compound  symmetry  system  functional  formation energy [eV]
PrNiSn4  P312, No. 149  neutral V_Ni, under nickel-rich conditions  ML-r2SCAN  1.0